Neural-network predictions for materials that may not exist

When P63/m Sr3GaN3(0001) on P63mc GaN(10-10) is calculated with ML-r²SCAN+rVV10 with HSE06 band edges, the valence offset (film less substrate) is 0.28 eV.
When a monoclinic ZnSiO3(100)/cubic antiperovskite Ca3PN(110) heterostructure is calculated with ML-r²SCAN+rVV10 with HSE06 band edges, the valence offset (film less substrate) is -4.17 eV.
When a cubic AgCl(100)/orthorhombic CaTiO3(001) heterostructure is calculated with ML-r²SCAN+rVV10 with HSE06 band edges, the valence offset (film less substrate) is 0.84 eV.
When P4/nmm BiOCl(001) on Pn-3m SiC2N4(110) is calculated with ML-r²SCAN+rVV10 with HSE06 band edges, the valence offset (film less substrate) is -0.69 eV.
When I4/mmm Ba2ZnN2(101) on R-3 ZnPdF6(12-32) is calculated with ML-r²SCAN+rVV10 with HSE06 band edges, the valence offset (film less substrate) is 2.78 eV.
We ran ML-r²SCAN+rVV10 with HSE06 band edges on an anti-PbCl2-type Cs2S(001)/pyroxene-type BiGaO3(001) heterostructure, lattice match 3 and found that its valence offset (film less substrate) is 1.44 eV.
We ran ML-r²SCAN+rVV10 with HSE06 band edges on an orthorhombic Ag2SO4(011)/tetragonal PtS(112) heterostructure and found that its valence offset (film less substrate) is -1.31 eV.
We ran ML-r²SCAN+rVV10 with HSE06 band edges on a tetragonal WO3(001)/rhombohedral InF3(01-12) heterostructure and found that its valence offset (film less substrate) is 2.22 eV.
When a tetragonal SrHCl(001)/orthorhombic Te2SO7(010) heterostructure is calculated with ML-r²SCAN+rVV10 with HSE06 band edges, the valence offset (film less substrate) is 2.94 eV.
We ran ML-r²SCAN+rVV10 with HSE06 band edges on Fm-3m BaF2(111) on I41/a CaMoO4(101), fit 2 and found that its valence offset (film less substrate) is -1.98 eV.
When a tetragonal CuAlSe2(101)/cubic SrTe(100) heterostructure, lattice match 2 is calculated with ML-r²SCAN+rVV10 with HSE06 band edges, the valence offset (film less substrate) is -0.31 eV.
When a cubic NaF(100)/tetragonal Cu2ZnSiTe4(001) heterostructure is calculated with ML-r²SCAN+rVV10 with HSE06 band edges, the valence offset (film less substrate) is -4.89 eV.
We ran ML-r²SCAN+rVV10 with HSE06 band edges on a cubic CaO(100)/trigonal Pr2O2S(01-11) heterostructure (remark: 4f levels left out) and found that its valence offset (film less substrate) is -0.46 eV.
We ran ML-r²SCAN+rVV10 with HSE06 band edges on an orthorhombic ScAlN2(110) [wurtzite (10-10)]/cubic Bi4Si3O12(110) heterostructure and found that its valence offset (film less substrate) is 1.27 eV.
We ran ML-r²SCAN+rVV10 with HSE06 band edges on Fm-3m Rb2S(111) on Pmn21 Cu2ZnSiS4(110) and found that its valence offset (film less substrate) is 0.55 eV.
We ran ML-r²SCAN+rVV10 with HSE06 band edges on a monoclinic Ga2O3(100)/orthorhombic Ag2SO4(011) heterostructure and found that its valence offset (film less substrate) is -1.06 eV.
When a cubic CaO(100)/hexagonal K3Bi(0001) heterostructure is calculated with ML-r²SCAN+rVV10 with HSE06 band edges, the valence offset (film less substrate) is -2.68 eV.
We ran ML-r²SCAN+rVV10 with HSE06 band edges on a cubic CsPbBr3(100)/tetragonal Zn3P2(001) heterostructure and found that its valence offset (film less substrate) is -0.76 eV.
When a tetragonal InGaP2(100) [zincblende (110)]/CdGeP2(100) (I-42d) heterostructure is calculated with ML-r²SCAN+rVV10 with HSE06 band edges, the valence offset (film less substrate) is -0.03 eV.
We ran ML-r²SCAN+rVV10 with HSE06 band edges on a rhombohedral RbNdO2(10-14)/cubic SiC2N4(110) heterostructure (remark: 4f levels left out) and found that its valence offset (film less substrate) is 1.75 eV.
We ran ML-r²SCAN+rVV10 with HSE06 band edges on an orthorhombic YAlO3(110)/cubic Si(111) heterostructure and found that its valence offset (film less substrate) is -4.32 eV.
We ran ML-r²SCAN+rVV10 with HSE06 band edges on a cubic CuBr(110)/tetragonal SnO2(101) heterostructure and found that its valence offset (film less substrate) is 2.29 eV.
When a cubic PbTe(100)/rhombohedral Bi2GeTe4(0001) heterostructure is calculated with ML-r²SCAN+rVV10 with HSE06 band edges, the valence offset (film less substrate) is 0.41 eV.
We ran ML-r²SCAN+rVV10 with HSE06 band edges on P212121 ZnO2H2(001) on P21/m ZrSe3(001) and found that its valence offset (film less substrate) is -1.66 eV.